Estimates, from a fitted model

For each compound: ML-estimated a-axis lattice constant [Å]; ML-estimated highest phonon frequency [cm-1]; ML-estimated formation enthalpy [eV/atom]
SrAlGaO4 (No. 182) 5.841 868 -3.03
Ba4SF6 (No. 137) 6.45 362 -3.82
Al1.08Fe1.92O4 (No. 227) 8.11 712 -2.29
In1.88Bi0.112S2.85O0.15 (No. 164) 5.750 407 -0.72
YRh2BFe2 (P4/mmm) 4.847 500 -0.51
Ce2Pd0.86Mg2.14 (No. 127) 10.99 252 -0.38
CeRh3Pd2 (No. 191) 4.793 249 -0.47
HfSnCu2 (No. 225) 6.205 182 -0.32
TmGa3Ni (Pm-3m) 4.420 264 -0.61
AgSnPd2 (No. 225) 6.35 175 -0.45
MoSn2Br5 (I4/mcm) 8.45 230 -0.79
CeMgAgAs2 (No. 164) 4.302 260 -0.92
Sc2Au (No. 139) 5.976 246 -0.68
Ca3Ni4 (No. 148) 8.55 272 -0.18
Ta2W2O7 (Fd-3m) 8.21 732 -2.43